ML-r2SCAN+rVV10 with HSE06 band edges predicts that ML SnO supported on Nb2CS2 (remark: this method failed a lab check) has an Ec − EF at the interface of 3.1 eV.
ML-r2SCAN with HSE06 band edges gives the YPt3–AlN(000-1) interface (remark: this method failed a lab check) an Ec − EF at the interface of 2.9 eV.
ML-GGA-PBEsol gives MoNb3Se8 (space group No. 194) an intrinsic resistivity at 300 K of 130 μΩ-cm.
ML-HSE06 with spin–orbit coupling predicts that GaAs0.75P0.25/AlAs0.6875P0.3125 on GaAs(001) (remark: this method failed a lab check) has a band offset CBM(AlAs0.6875P0.3125) − CBM(GaAs0.75P0.25) of -0.2 eV.
ML-r²SCAN predicts that the (001) SnAl2Se surface (space group No. 122) (from the bulk band edges) has an E_vac − E_VBM of 5.3 eV.
ML-r2SCAN with HSE06's shift gives glassy Al18Sb33Se49 (remark: a learned potential made the glass; this method failed a lab check) a predicted Tauc optical gap of 1.1 eV.
ML-r2SCAN with HSE06's shift gives glassy Ge24Sb12S64 (remark: a learned potential made the glass; this method failed a lab check) a predicted Tauc optical gap of 2.3 eV.
ML-r2SCAN with HSE06 band edges gives the Ni2In–CdSe(000-1) interface (remark: this method failed a lab check) an Ec − EF at the interface of 0.1 eV.
ML-HSE06 with spin–orbit coupling predicts that the SiGe (Ge content 43.75%)/HgMgS (Hg content 37.5%) heterojunction, coherently strained to (110)-oriented Si0.03Ge0.97 (remark: this method failed a lab check) has a band offset CBM(Hg0.375Mg0.625S) − CBM(Si0.5625Ge0.4375) of -0.3 eV.
ML-r2SCAN+rVV10 predicts that CrScI2Cl3 (space group No. 36) has a bulk modulus B0 of 16 GPa.
ML-r²SCAN predicts that the (001) GaCoSr2N surface (space group No. 35) has a WF of 2.6 eV.
ML-r2SCAN+rVV10 with HSE06 band edges predicts that Ta(100) deposited on AgGaTe2(110) (remark: this method failed a lab check) has an Ec − EF at the interface of 0.4 eV.